Surrogate-model predictions for known or invented materials.

At the ML-r2SCAN meta-GGA level, an isolated Ga solute atom in fcc gold shows a solution energy E_sol (elemental solute reference) of -0.2 eV.
According to ML-r2SCAN with HSE06 band edges, InAlAs2(001) contacted by titanium trialuminide (remark: this method failed a lab check) has an electron Schottky barrier of 0.4 eV.
According to ML-r2SCAN meta-GGA, Se in Mo at 400 K has a grain boundary segregation free energy of -1.5 eV.
According to ML-r2SCAN meta-GGA, Sr2HfO4 (P21/c) has a high-frequency dielectric constant ε∞ (r2SCAN) of 3.6.
According to an ML model of the study of a defect (r2SCAN+rVV10, against HSE06's band edges), Co in an interstitial position (Co_{i}) in In4CdAs4S (R3m) (remark: further charges may be stable) has a ΔHf of the defect at EF = E_VBM + Eg/2 in its most favorable growth limit of 1.7 eV.
According to ML-r2SCAN+rVV10, the (021) facet of YTe5 (Cmcm) has an E_vac − EF of 5.2 eV.
At the ML-r2SCAN meta-GGA level, the (131) facet of SnGa2SrO6 (C2/m) shows an E_vac − E_VBM of 6.4 eV.
According to ML-r2SCAN+rVV10, the (11-20) facet of In2BiAsS2 (P3m1) has a surface energy of 0.7 J/m2.
According to ML-r2SCAN+rVV10, Sr5BiTe3As7 (Immm) has a bulk modulus of 44 GPa.
At the ML-r2SCAN meta-GGA level, the (110) surface of ZrOSe (P213) (from the bulk band edges) shows an E_vac − E_VBM of 6.4 eV.
According to ML-r2SCAN+rVV10 with HSE06 band edges, silica(100) (I-42d) on an orthorhombic yttrium fluoride (010) substrate has a band offset VBM(SiO2) − VBM(YF3) of 1.3 eV.
According to ML-r2SCAN meta-GGA, Re2ZrHo2B3 (Cmcm) has a formation energy from the elements of -0.5 eV per atom.